Surrogate-model predictions

{"compound": "zircon-type HfSiO4", "system": "O vacancy defect next to an O vacancy defect (v_O–v_O)", "method": "ML-predicted HSE06", "pairing energy for v_O^2- + v_O^0 ⇌ (v_O–v_O)^2- (energy cost of separating the pair) [eV]": 0.88}
{"compound": "AlN", "system": "Ge at the Al position next to a Li interstitial defect (Ge_Al–Li_i)", "method": "ML-estimated HSE06", "pairing energy for Fermi level at the conduction band minimum (energy cost of separating the pair) [eV]": 1.22}
{"compound": "quartz (SiO2)", "space_group": "P3221", "system": "As at the Si position next to a Na interstitial defect (As_Si–Na_i)", "method": "surrogate HSE06", "remark": "shallow levels aren't counted", "transition level ε(+/0) measured from the VBM [eV]": 3}
{"compound": "4H-SiC", "space_group": "P63mc", "system": "Ge on Si's site next to interstitial Fe", "method": "estimated HSE06", "pairing energy for Ge_Si^0 + Fe_i^0 ⇌ (Ge_Si–Fe_i)^0 (energy cost of separating the pair) [eV]": 0}
{"compound": "bixbyite In2O3", "system": "Zn at the In position next to an O vacancy defect (Zn_In–v_O)", "method": "ML-predicted HSE06", "remark": "shallow levels aren't counted", "transition level ε(2+/+) measured from the VBM [eV]": 0.22}
{"compound": "GaN", "system": "Mg at the Ga position next to Nb at the Ga position (Mg_Ga–Nb_Ga)", "method": "ML-estimated HSE06", "pairing energy for neutral defects (energy cost of separating the pair) [eV]": 3.19}
{"compound": "Si", "space_group": "Fd-3m", "system": "Zr migration by the vacancy mechanism, diamond-cubic, on Si's site, paired with a vacancy of Si, charge +1", "method": "estimated r2SCAN", "migration barrier [eV]": 2.37}
{"compound": "beta-Ga2O3", "system": "Ca at the Ga position next to a Cu interstitial defect (Ca_Ga–Cu_i)", "method": "surrogate HSE06", "pairing energy for neutral defects (energy cost of separating the pair) [eV]": 4.07}
{"compound": "CuAu-I ordered InGaAs2", "space_group": "P-4m2", "system": "Cl on As's site next to a vacancy of Ga, an ordered alloy", "method": "ML-estimated HSE06", "remark": "shallow levels aren't counted", "transition level ε(0/−) measured down from the CBM [eV]": 0.49}
{"compound": "hexagonal GeO2", "system": "Al at the Ge position next to Fe at the Ge position (Al_Ge–Fe_Ge)", "method": "ML-estimated HSE06", "remark": "shallow levels aren't counted", "transition level ε(0/−) measured from the VBM [eV]": 2.06}
{"compound": "Si2N2O", "space_group": "Cmc21", "system": "W at the Si position next to a H interstitial defect (W_Si–H_i)", "method": "estimated HSE06", "pairing energy for W_Si^- + H_i^- ⇌ (W_Si–H_i)^2- (energy cost of separating the pair) [eV]": 0.06}
{"compound": "α-CaF2", "system": "Ta at the Ca position next to a C interstitial defect (Ta_Ca–C_i)", "method": "ML-estimated HSE06", "pairing energy for Ta_Ca^+ + C_i^- ⇌ (Ta_Ca–C_i)^0 (energy cost of separating the pair) [eV]": 1.75}
{"compound": "molybdenite (MoS2)", "space_group": "P63/mmc", "system": "Cu at the Mo position next to Ge at the Mo position (Cu_Mo–Ge_Mo)", "method": "ML-HSE06", "pairing energy for Fermi level at the valence band maximum (energy cost of separating the pair) [eV]": 0.32}
{"compound": "monoclinic HfO2", "space_group": "P21/c", "system": "interstitial Cu next to interstitial Mn", "method": "ML-estimated HSE06", "pairing energy for neutral defects (energy cost of separating the pair) [eV]": 1.47}
{"compound": "ZnGaInO4", "space_group": "P2/m", "system": "Sn at the In position next to Y at the Ga position (Sn_In–Y_Ga), alloy in an ordered configuration", "method": "estimated HSE06", "pairing energy for Fermi level in the middle of the gap (energy cost of separating the pair) [eV]": 0.04}
{"compound": "GaP", "system": "F interstitial defect next to an O interstitial defect (F_i–O_i)", "method": "ML-predicted HSE06", "pairing energy for F_i^- + O_i^0 ⇌ (F_i–O_i)^- (energy cost of separating the pair) [eV]": 0.46}